According to ML-r²SCAN, the (211) surface of CdGe [P4/mmm] has a work function of 4.16 eV.
At the ML-r²SCAN level, a (0001) slab of hexagonal B2 Co3 Y1 [No. 191] shows a work function of 3.50 eV.
At the ML-r²SCAN level, a (10-10) slab of hexagonal Au1 Nd1 Te1 [No. 194] shows a work function of 4.14 eV.
At the ML-r²SCAN level, a (210) slab of orthorhombic Ge1 Pd1 Zr1 [No. 62] shows a work function of 4.31 eV.